A fitted model's guesses for real and hypothetical materials (not calculations)

compound  symmetry  system  theory  remark  result
Sc3RuC4 on GaSb(001)  -  -  ML-r2SCAN  -  γ_int 0.02 J/m²
In2 Ni3 Si2  R-3m, rhombohedral  -  ML-r2SCAN  -  plasma frequency ω_p 5.36 eV
β-Ga2O3(100)/Re interface  -  -  ML-r2SCAN with HSE06 band edges  this method failed a lab check  n-SBH 0.44 eV
Ca2YGaMo2Ru9Pt9  P4/mmm  -  ML-revTPSS  -  predicted bandgap 0.00 eV
Al3 Cu4 Fe1 O8  P-3m1, trigonal  -  ML-r2SCAN+U  without LO-TO splitting  highest Γ-point phonon frequency 801 cm-1
a-Zr0.51W0.49Ox  -  -  ML-r2SCAN with HSE06's shift  a learned potential made the glass; this method failed a lab check  predicted Tauc bandgap E_g 4.20 eV
YAu on 6H-SiC(0001)  -  -  ML-r2SCAN  -  γ_int 1.49 J/m²
Ti3Sb on amorphous HfSiO4  -  -  ML-r2SCAN  a learned potential made the glass  unrelaxed work of separation 1.19 J/m²
a-Se0.62Sb0.24As0.14  -  -  ML-r2SCAN+rVV10  a learned potential made the glass  mass density (ρ) 4.93 g/cm^3
In2AsP(110)/YB12 interface  -  -  ML-r2SCAN  -  γ_int 1.63 J/m²
Ac1 I4 Na1 (001) surface  C2/m, monoclinic  from the bulk band edges  ML-HSE06  -  ionization potential (IP) 6.88 eV
Cr2InBiS4  P2/c  Bi migration by the interstitial mechanism, path: the easiest  ML-r2SCAN on a learned potential's paths  -  migration barrier E_m 0.39 eV
Mn3Cu5  Cmmm  neutral Mn vacancy, Mn-rich  ML-r2SCAN  -  formation enthalpy 1.24 eV
Ag2CuTaTe4  P-42m  neutral Cu vacancy, Cu-rich  ML-r2SCAN+rVV10  -  formation enthalpy 0.95 eV
InGaP2(110)/TiGa3 interface  -  -  ML-r2SCAN with HSE06 band edges  this method failed a lab check  n-SBH 0.79 eV
Hf3 N3 Os1 (100) surface  Cmcm, orthorhombic  -  ML-r2SCAN  -  E_vac − E_F 3.10 eV
GaN(10-10)/NiGe interface  -  -  ML-r2SCAN with HSE06 band edges  this method failed a lab check  n-SBH 1.05 eV
bilayer of TiTaS4  -  -  ML-r2SCAN+rVV10  this method failed a lab check  reversible work of separation per unit interface area 0.339 J/m²
amorphous gallium silicon oxynitride (Ga0.53Si0.47O1.219N0.344)  -  -  ML-r2SCAN+rVV10  a learned potential made the glass  elastic modulus 107 GPa
Cd1 Mo1 Se4  C2, monoclinic  Se antisite on the Cd site  ML-r2SCAN+rVV10 with HSE06 band edges  further charges may be stable  acceptor level (0/-1) above E_v 1.00 eV
Ti3Zn3C  P2/m  -  ML-r2SCAN  -  average linear thermal expansivity at T = 300 K 10.4 10⁻⁶/K
Br3 La2 Na5 S2 Te2  I4/mcm, tetragonal  -  ML-r2SCAN and r2SCAN+rVV10  -  static dielectric constant ε_0 12.1
Cs2Nb3O5Cl7  C2/c  -  ML-r2SCAN+rVV10  -  m_e* 7.3 mₑ
Sr1 Zn2  Imma, orthorhombic  -  ML-r2SCAN+rVV10  -  E_form -0.25 eV atom⁻¹